According to ML-r²SCAN, tetragonal Ca2Ru3SiZr4 (No. 115) has an unscreened plasma energy of the conduction electrons of 3.00 eV.